Surrogate-model predictions for materials that may not exist:

[ML-DFT-r2SCAN] hexagonal La₂AlCuOs₂ [P6̄m2]: Drude plasma energy ħΩ_p = 3.10 eV
[ML-r2SCAN+rVV10 with HSE06 band edges] CuS(0001) (P6₃/mmc) on SiO₂(101) (P4₁2₁2) (remark: this method failed a lab check): Schottky barrier Φn = 3.39 eV
[ML-r2SCAN+rVV10] AlAs(100) (F4̄3m) covered by Cs(100) (Im3̄m) (remark: this method failed a lab check): separation work = 0.90 J m⁻²
[ML-DFT-r2SCAN] monoclinic In₃Fe₂AsSe₉S [P2₁]: predicted band gap Eg = 0.93 eV
[ML-HSE06 + SOC] Zn₀.₃₇₅Cd₀.₆₂₅S₀.₁₈₇₅Se₀.₈₁₂₅/Cd₀.₁₂₅Mg₀.₈₇₅Se heterojunction, coherently strained to (001)-oriented Zn₀.₃₇₅Cd₀.₆₂₅Se (remark: this method failed a lab check): valence band offset Ev(Zn₀.₃₇₅Cd₀.₆₂₅S₀.₁₈₇₅Se₀.₈₁₂₅) − Ev(Cd₀.₁₂₅Mg₀.₈₇₅Se) = 0.64 eV
[ML-DFT-r2SCAN] orthorhombic YMn₂Ni [Cmcm]: bulk resistivity at room temperature = 65 μΩ-cm
[ML-r2SCAN, quasi-harmonic to first order] Cu3Hf [P63/mmc]: αV/3 at room temperature (r2SCAN) = 12.7 10⁻⁶/K
[ML-DFT-HSE06] orthorhombic CaAgTaS₄(101) surface [Cmcm], from the bulk band edges: ionization potential (IP) = 6.41 eV
[ML-r2SCAN+U] monoclinic MnFe₂O₅ [C2/c] (remark: without LO-TO splitting): maximum zone-center phonon frequency (no LO-TO splitting) = 718 cm-1
[ML-HSE06 + SOC] Al₀.₉₃₇₅Ga₀.₀₆₂₅As/In₀.₁₂₅Al₀.₆₈₇₅Ga₀.₁₈₇₅As heterojunction, coherently strained to (001)-oriented InP (remark: this method failed a lab check): valence band offset Ev(Al₀.₉₃₇₅Ga₀.₀₆₂₅As) − Ev(In₀.₁₂₅Al₀.₆₈₇₅Ga₀.₁₈₇₅As) = -0.10 eV
[ML-DFT-r2SCAN] monoclinic Ag₂CuPO₄(102̄) surface [P2₁/m], from the bulk band edges: ionization potential (IP) = 5.30 eV
[ML-DFT-r2SCAN] monoclinic NaSc₃N₄ [C2/m]: rigidity modulus = 110 GPa
[ML-DFT-r2SCAN] cubic ScHfRuZn [F4̄3m]: Drude plasma energy ħΩ_p = 4.65 eV
[ML-DFT-HSE06] monoclinic Cu₈In₇AlSe₈S₈(101) surface [C2], from the bulk band edges: ionization potential (IP) = 5.81 eV
[ML-r2SCAN with HSE06's shift] glassy 65HfO₂·35GeO₂ (remark: a learned potential made the glass; this method failed a lab check): predicted Tauc gap = 5.22 eV
[ML-DFT-r2SCAN] NbAl₃ on top of Cd₂SeTe(001): interface energy = 1.10 J m⁻²